Surrogate-model predictions:

At the ML-r²SCAN with HSE06 band edges level, a ruthenium substitutional on calcium (RuCa) in orthorhombic CaMoO$_{3}$ (remark: further charges may be stable) shows a trap level E$_{t}$ − E$_{v}$ (0/-) of 1.5 eV.
At the ML-r²SCAN+rVV10 with HSE06 band edges level, the NiAs-type rhodium monotelluride (10$\bar{1}$0)/tetragonal Zr$_{3}$GeO$_{8}$ (001) interface (remark: this method failed a lab check) shows a Schottky barrier Φ$_{n}$ of 2.2 eV.
According to ML-r²SCAN, cubic AgFeCr$_{4}$Se$_{8}$ (space group #216) has an average linear thermal expansion coefficient at 300 K of 9 ppm/°C.
At the ML-r²SCAN+rVV10 with HSE06 band edges level, Pm-3m TiIr3(111) on Pbca HfO2(001) (remark: this method failed a lab check) shows a Schottky barrier Φ$_{n}$ of 2.0 eV.
According to ML-r²SCAN, tetragonal Ca$_{2}$NaCuO$_{4}$ (space group #123) (remark: without LO-TO splitting) has a highest phonon wavenumber at q = 0 (without LO–TO splitting) of 602 1/cm.
According to ML-r²SCAN, W3Cu on amorphous HfO2 (remark: a learned potential made the glass; this method failed a lab check) has an effective gate work function φ$_{m}$,eff of 3.9 eV.
At the ML-r²SCAN+rVV10 with HSE06 band edges level, P4/mmm TiAlN2(001) [rock salt (100)] on Pmc21 AlGaN2(100) [wurtzite (11-20)], fit 3 (remark: this method failed a lab check) shows a Schottky barrier Φ$_{n}$ of 1.5 eV.
According to ML-r²SCAN+rVV10, 1L-BiOI on a zirconium silicon selenide electrode has an unrelaxed separation energy per unit area of 0.2 J/m².